Rough figures, taken from calculations and perturbed at random

Crystal	Space group	Case	Functional	Remark	Result
α-alumina	-	Zn-on-Al substitution paired with a Ti-on-Al substitution	approximate HSE06 hybrid DFT	-	binding energy (positive if they attract) (between neutral defects) 3.47 eV
zircon-type hafnium silicate	-	W(i) migration, +6 charge state	approximate HSE06 hybrid DFT	-	migration barrier (along [0 0 1]) 1.44 eV
wurtzite beryllium oxide	-	Hf(i) migration, +2 charge state	approximate r2SCAN meta-GGA	-	migration barrier (within the (0 0 1) plane) 2.19 eV
gallium nitride	-	Mn-on-Ga substitution paired with a Mg-on-Ga substitution	approximate HSE06 hybrid DFT	-	binding energy (positive if they attract) (Mg_Ga(-1) + Mn_Ga(+2) → Mg_Ga–Mn_Ga(+1)) 0.97 eV
Cu2O	Pn-3m	H migration by the interstitial mechanism, cuprite, charge +1	approximate HSE06 hybrid DFT	-	migration barrier (in all three dimensions) 0.12 eV
monoclinic ZrO2	P21/c	N on O's site next to interstitial F	approximate HSE06 hybrid DFT	N_O–F_i(0) can rearrange into a lower defect; N_O–F_i can rearrange into a lower defect; the host may rearrange around F_i(0); F_i can rearrange into a lower defect	binding energy (positive if they attract) (between neutral defects) 1.85 eV
cadmium telluride	-	Cl–vacancy pair moving on the Te sublattice, +1 charge state	approximate HSE06 hybrid DFT	The lowest form's or the saddle's largest moves, in the smaller cell and then in HSE06, add up to over 0.8 Å, so HSE06's value is less sure	migration barrier (in all three dimensions) 1.62 eV
monoclinic hafnium oxide	P2_1/c	O self-interstitial paired with a Sn-on-Hf substitution	approximate HSE06 hybrid DFT	-	transition level below conduction band (+2/+1) 4.45 eV
zinc oxide	-	vacancy on the Zn sublattice paired with a Cu-on-Zn substitution	approximate HSE06 hybrid DFT	-	binding energy (positive if they attract) (Cu_Zn(0) + v_Zn(-2) → Cu_Zn–v_Zn(-2)) 0.53 eV
alpha-quartz germanium dioxide	P3_121	Si-on-Ge substitution paired with a N-on-O substitution	approximate HSE06 hybrid DFT	-	binding energy (positive if they attract) (between neutral defects) 0.06 eV
alpha-quartz silica	-	C-on-Si substitution paired with a B-on-Si substitution	approximate HSE06 hybrid DFT	-	transition level above valence band (0/-1) 4.2 eV
β-gallium oxide	-	Ge-on-Ga substitution paired with a Ca-on-Ga substitution	approximate HSE06 hybrid DFT	-	binding energy (positive if they attract) (Ca_Ga(0) + Ge_Ga(+1) → Ca_Ga–Ge_Ga(+1)) 0.23 eV
fluorite ceria	-	Sc-on-Ce substitution	approximate HSE06 hybrid DFT	the host may rearrange around Sc_Ce(+1); the host may rearrange around Sc_Ce(+2)	transition level above valence band (+2/+1) 1.16 eV
cubic Y2O3	Ia-3	Ca on Y's site next to Si on Y's site	approximate HSE06 hybrid DFT	-	binding energy (positive if they attract) (Ca_Y(-1) + Si_Y(+2) → Ca_Y–Si_Y(+1)) 0.89 eV
aluminum nitride	-	Si-on-Al substitution paired with a Ca-on-Al substitution	approximate HSE06 hybrid DFT	-	transition level above valence band (+2/+1) -0.19 eV
Y3Al5O12	Ia-3d	S migration by the interstitial mechanism, garnet, charge -2	approximate r2SCAN meta-GGA	r2SCAN's barrier changed by +0.52 eV from the smaller supercell to the larger, so it may not be converged in the cell's size; In r2SCAN a form with the displaced host atom further from the guest, or the host further rearranged, lies up to 0.4 eV below the lowest compact form	migration barrier (along [1 -1 -1]) 2.31 eV